formula, symmetry, method, stiffness matrix element C13 [GPa]
RaLa4InCu2O8, No. 123, ML-r2SCAN, 66
Ba2IrPtN, No. 123, ML-r2SCAN+rVV10, 34
Mg2NiRuTe2, No. 72, ML-r2SCAN, 52
InSn4Sb6Te11, No. 156, ML-r2SCAN, 23
LuFe12B6, No. 166, ML-r2SCAN, 122
Lu2PdGe2, No. 38, ML-r2SCAN, 65
ErPdZn, Imm2, ML-r2SCAN, 83
Sc3Zr8, C2/m, ML-r2SCAN, 52
BeIr3Ga2, No. 123, ML-r2SCAN, 179
Mg2AlP, No. 63, ML-r2SCAN, 38
Na6Mg3TiGe2S4O8, No. 2, ML-r2SCAN, 32
BaGa2Te2Se2, No. 66, ML-r2SCAN+rVV10, 16
Zr2Cr4Si5, Ibam, ML-r2SCAN, 49
Ti2V2Ga4Se11, No. 160, ML-r2SCAN, 15
AlGa2CrS6, C2/c, ML-r2SCAN, 55
LuZr2Se4, No. 12, ML-r2SCAN+rVV10, 45